| Formula | Symmetry | Case | Method | Remark | Result |
|---|---|---|---|---|---|
| P-3m1 La2O3(0001) on P-3m1 SrZn2As2(10-11) | - | - | ML-r²SCAN+rVV10 with HSE06 band edges | - | electron barrier from SrZn<sub>2</sub>As<sub>2</sub> into La<sub>2</sub>O<sub>3</sub> 1.01 eV |
| tetragonal Li<sub>6</sub>InN<sub>3</sub> | #115 | - | ML-DFT-r2SCAN | - | electron polaron effective mass 0.363 m_e |
| Fr3Mn3As2 | R-3m | - | ML-r²SCAN+rVV10 shifted to the HSE06 gap | - | lowest photon energy with direct absorption coefficient α<sub>dir</sub> ≥ 1 μm⁻¹ 1.43 eV |
| MgB<sub>4</sub>(001)/MgRh<sub>2</sub>O<sub>4</sub>(110) interface | - | - | ML-r²SCAN+rVV10 | - | minimum atom–atom distance between film and substrate 1.50 Å |
| hexagonal Nb<sub>2</sub>GeZn | #194 | neutral vacant germanium site, Ge-rich limit | ML-DFT-r2SCAN | - | change in net magnetic moment 0.00 μB |
| triclinic CaBiO(PO<sub>4</sub>) | #2 | - | ML-DFT-r2SCAN | - | hole polaron effective mass 5.5 m_e |
| Cs3(SeO4)F | I4/mcm | - | ML-DFT-HSE06 | - | electronic polarisability 15.4 Å³ per formula unit |
| monoclinic SnSSe | #12 | evaluated at temperature T = 300 K | ML-r²SCAN+rVV10 | - | percentage contribution of four-phonon processes to the scattering of heat-carrying phonons 4.48 |
| CuPd2Te4 | C2/m | - | ML-DFT-r2SCAN | probably metallic, and in good metals electrons carry most of the heat | glass limit of κ<sub>lat</sub> 0.472 W/(m·K) |
| monoclinic Ge<sub>2</sub>TeO | #6 | - | ML-r²SCAN+rVV10 | - | Debye characteristic temperature from the first moment of the phonon spectrum 350 K |
| C7H16N2O | P21212 | - | ML-r²SCAN+rVV10 shifted to the HSE06 gap | - | c-axis refractive index at 589 nm 1.58 |
| Na6Sc2Sn3S12 | P42/mnm | at 300 K | ML-r²SCAN+rVV10 | - | lattice thermal conductivity at a grain size of 100 nm 0.71 W/(m·K) |